Surrogate-model predictions

{"compound": "monoclinic HfO2", "system": "In_Hf-O_i complex", "method": "ML-estimated HSE06", "remark": "shallow levels aren't counted", "transition level above valence band (+1/0) [eV]": 1.25}